Predictions of a model fitted to DFT for materials that may not exist:

With ML-r²SCAN, we obtain for WNb on amorphous SiO2 (remark: a learned potential made the glass; this method failed a lab check) a metal gate effective work function of 3.96 eV.

Calculations on a largely disordered RuTl/zirconia stack, interfacial oxygen 7 nm⁻² with ML-r²SCAN (remark: a learned potential made the glass; this method failed a lab check) yield a metal gate effective work function of 5.08 eV.